Estimates for ideal, clean interfaces

[ML-r²SCAN+rVV10] trigonal Sm2O2Se(01-11) covered by cubic PtIn2(111) (remark: this method failed a lab check: work of separation): interfacial work of separation = 0.68 J m-2
[ML-r²SCAN+rVV10] tetragonal Y2BiO2(101) covered by cubic MgAu(111): interfacial work of separation = 1.33 J m-2
[ML-r²SCAN+rVV10] Al3Sc(111) coating on ruthenium diboride-structured RuB2(110) (remark: this method has passed no lab check, and failed one on pairs that react): interfacial work of separation = 3.29 J m-2
[ML-r²SCAN+rVV10] hexagonal NbB2(0001) covered by rhombohedral B13C2(01-15): interfacial work of separation = 4.74 J m-2
[ML-r²SCAN+rVV10] I41/a CaZnF4(101) on R-3m B6As(0001): interfacial work of separation = 2.04 J m-2
[ML-r²SCAN+rVV10] AgMg(110) on Y2SiO5(001) (X2 oxyorthosilicate structure) (remark: this method failed a lab check: a work of adhesion's change between two substrates): interfacial work of separation = 0.94 J m-2
[ML-r²SCAN+rVV10] Fd-3m YNi2(111) on Fm-3m PbF2(111) (remark: this method failed a lab check: work of separation): interfacial work of separation = 1.91 J m-2
[ML-r²SCAN+rVV10] hexagonal BeO(0001)A covered by trigonal Mg4Ta2O9(0001): interfacial work of separation = 2.66 J m-2
[ML-r²SCAN+rVV10] rhombohedral InSe(0001) covered by rhombohedral Ba2NF(01-12): interfacial work of separation = 0.43 J m-2
[ML-r²SCAN+rVV10] cubic MgPd(111) covered by tetragonal WSi2(001): interfacial work of separation = 3.38 J m-2
[ML-r²SCAN+rVV10] P4/nmm BaHfN2(001) on F-43m InSb(100): interfacial work of separation = 0.87 J m-2
[ML-r²SCAN+rVV10] orthorhombic CaH2(100) covered by hexagonal Ti5Si3(0001) (remark: this method failed a lab check: work of separation): interfacial work of separation = 1.88 J m-2
[ML-r²SCAN+rVV10] tetragonal HgCdTe2(100) [zincblende (110)] covered by orthorhombic GeS(001): interfacial work of separation = 0.25 J m-2
[ML-r²SCAN+rVV10] rhombohedral ZnGeO3(0001) covered by orthorhombic CaTi2O4(001) (remark: this method failed a lab check: work of separation): interfacial work of separation = 1.98 J m-2
[ML-r²SCAN+rVV10] hexagonal Mg(0001) covered by tetragonal Zr2Si(001): interfacial work of separation = 2.16 J m-2
[ML-r²SCAN+rVV10] trigonal MgBr2(0001) covered by hexagonal BeO(10-10): interfacial work of separation = 0.24 J m-2
[ML-r²SCAN+rVV10] Cd(0001) coating on wolframite-structured InTaO4(−111) (remark: this method failed a lab check: a work of adhesion's change between two substrates): interfacial work of separation = 0.59 J m-2
[ML-r²SCAN+rVV10] P-4m2 CdZnTe2(112) [zincblende (110)] on F-43m AlSb(100): interfacial work of separation = 0.81 J m-2
[ML-r²SCAN+rVV10] Pnma Ir3Si4(100) on I-42m Zr3GeO8(101) (remark: this method failed a lab check: work of separation): interfacial work of separation = 2.26 J m-2
[ML-r²SCAN+rVV10] orthorhombic Ti3B4(001) covered by tetragonal Sn(100): interfacial work of separation = 2.82 J m-2
[ML-r²SCAN+rVV10] orthorhombic PdF4(110) covered by hexagonal InGaO3(0001): interfacial work of separation = 1.93 J m-2
[ML-r²SCAN+rVV10] P6/mmm TaB2(0001) on P63/mmc V2AlC(0001): interfacial work of separation = 5.98 J m-2
[ML-r²SCAN+rVV10] P6/mmm YCu5(10-10) on Pm-3m PaIr3(100): interfacial work of separation = 4.35 J m-2
[ML-r²SCAN+rVV10] tetragonal In(001) covered by trigonal Ni2In3(10-10): interfacial work of separation = 2.08 J m-2
[ML-r²SCAN+rVV10] P21/m TaS3(10-2) on Ccce AuSn4(110): interfacial work of separation = 0.38 J m-2
[ML-r²SCAN+rVV10] Ccce AuSn4(110) on I4/mmm Ca4Sb2O(001) (remark: this method failed a lab check: work of separation): interfacial work of separation = 0.85 J m-2
[ML-r²SCAN+rVV10] P63/mmc PtSb(10-10) on C2/c SrGa4O7(110) (remark: this method failed a lab check: work of separation): interfacial work of separation = 0.95 J m-2
[ML-r²SCAN+rVV10] Pm-3m Ni3Si(111) on P63mc BeO(11-20) (remark: this method failed a lab check: work of separation): interfacial work of separation = 1 J m-2
[ML-r²SCAN+rVV10] TaN(11-20) [P-6m2] covered by cubic La(111): interfacial work of separation = 3.12 J m-2
[ML-r²SCAN+rVV10] P63/mmc AuSn(0001) on P63/m Ti3Se4(10-10): interfacial work of separation = 1.29 J m-2
[ML-r²SCAN+rVV10] Pm-3m FeNi3(100) on Fm-3m Cu(111): interfacial work of separation = 3.88 J m-2
[ML-r²SCAN+rVV10] cubic BaS(100) covered by tetragonal FeNi(101) (remark: this method failed a lab check: work of separation): interfacial work of separation = 1.09 J m-2